Estimated by a model fitted to DFT

Task: estimate the ML-estimated r2SCAN+rVV10 result for monoclinic ScNbO$_{4}$(010)/trigonal CdAs$_{2}$O$_{6}$(10-10).
Answer: W$_{sep}$ 0.95 J/m²

Task: estimate the ML-estimated r2SCAN+rVV10 result for trigonal SrMg$_{2}$Bi$_{2}$(10-11)/hexagonal CdSe(10-10).
Answer: W$_{sep}$ 0.54 J/m²

Q: What does ML-estimated r2SCAN+rVV10 give for rhombohedral Ti$_{2}$O$_{3}$(11-20)/rhombohedral HgIn(11-20)?
A: The W$_{sep}$ is 1 J/m².

Q: What does ML-estimated r2SCAN+rVV10 give for Sc(0001) on In2O3(11−20) (corundum structure) (remark: this method failed a lab check: a work of adhesion's change between two substrates)?
A: The W$_{sep}$ is 5.75 J/m².

Q: What does ML-estimated r2SCAN+rVV10 give for ilmenite-type CaSnO$_{3}$(01-12)/cubic ScF$_{3}$(100)?
A: The W$_{sep}$ is 1.51 J/m².

Task: estimate the ML-estimated r2SCAN+rVV10 result for P6422 TaSi2(10-11) on Fm-3m ScS(100).
Answer: W$_{sep}$ 1.48 J/m²

Task: estimate the ML-estimated r2SCAN+rVV10 result for a Zr(0001) coating on Li-terminated LiAlO$_{2}$(101) (remark: this method failed a lab check: a work of adhesion's change between two substrates).
Answer: W$_{sep}$ 1.21 J/m²

Task: estimate the ML-estimated r2SCAN+rVV10 result for Fm-3m ZrN(100) on R-3m AgScO2(0001) (remark: this method failed a lab check: work of separation).
Answer: W$_{sep}$ 1.5 J/m²

Q: What does ML-estimated r2SCAN+rVV10 give for a Sr(111) coating on NbN(001) (remark: this method has passed no lab check, and failed one on pairs that react)?
A: The W$_{sep}$ is 1.19 J/m².

Q: What does ML-estimated r2SCAN+rVV10 give for cubic Fe(110)/CsCl-type YbPd(111)?
A: The W$_{sep}$ is 2.9 J/m².

Q: What does ML-estimated r2SCAN+rVV10 give for L12 ThRh$_{3}$(110)/cubic ZnS(100) (remark: this method failed a lab check: work of separation)?
A: The W$_{sep}$ is 2.24 J/m².

Task: estimate the ML-estimated r2SCAN+rVV10 result for a NiAl(110) coating on Li$_{2}$SiO$_{3}$(100) (remark: this method failed a lab check: a work of adhesion's change between two substrates).
Answer: W$_{sep}$ 0.55 J/m²

Task: estimate the ML-estimated r2SCAN+rVV10 result for orthorhombic SrSi$_{6}$N$_{8}$(100)/cubic InAs(110).
Answer: W$_{sep}$ 1 J/m²

Q: What does ML-estimated r2SCAN+rVV10 give for hexagonal AlB$_{2}$(10-11)/cubic SrCl$_{2}$(111) (remark: this method failed a lab check: work of separation)?
A: The W$_{sep}$ is 0.37 J/m².

Task: estimate the ML-estimated r2SCAN+rVV10 result for a Rh(111) coating on CdF$_{2}$(110) (remark: this method failed a lab check: a work of adhesion's change between two substrates).
Answer: W$_{sep}$ 1.22 J/m²

Task: estimate the ML-estimated r2SCAN+rVV10 result for tetragonal CdSnP$_{2}$(110)/rock-salt TbN(100).
Answer: W$_{sep}$ 0.91 J/m²

Task: estimate the ML-estimated r2SCAN+rVV10 result for cubic ScPd$_{3}$(100)/β-In$_{2}$S$_{3}$(001) (remark: this method failed a lab check: work of separation).
Answer: W$_{sep}$ 1.84 J/m²

Task: estimate the ML-estimated r2SCAN+rVV10 result for R-3m LiCoO2(0001) on Fm-3m Rb2O(111).
Answer: W$_{sep}$ 1.11 J/m²

Task: estimate the ML-estimated r2SCAN+rVV10 result for fcc Al(111)/hexagonal LaSeF(10-10) (remark: this method failed a lab check: work of separation).
Answer: W$_{sep}$ 0.45 J/m²

Task: estimate the ML-estimated r2SCAN+rVV10 result for P6322 Ni3N(0001) on Fm-3m Co2MnSi(111).
Answer: W$_{sep}$ 4.24 J/m²

Q: What does ML-estimated r2SCAN+rVV10 give for hexagonal Nb$_{3}$S$_{4}$(10-10)/L21 Co$_{2}$FeAl(110)?
A: The W$_{sep}$ is 1.98 J/m².

Q: What does ML-estimated r2SCAN+rVV10 give for Fddd TiSi2(001) on P42/mnm IrO2(110)?
A: The W$_{sep}$ is 3.68 J/m².

Q: What does ML-estimated r2SCAN+rVV10 give for Pm-3m LaSn3(111) on P3121 BaZnO2(10-10) (remark: this method failed a lab check: work of separation)?
A: The W$_{sep}$ is 1.35 J/m².

Task: estimate the ML-estimated r2SCAN+rVV10 result for fcc Au(110)/rhombohedral RbSmS$_{2}$(0001) (remark: this method failed a lab check: work of separation).
Answer: W$_{sep}$ 0.42 J/m²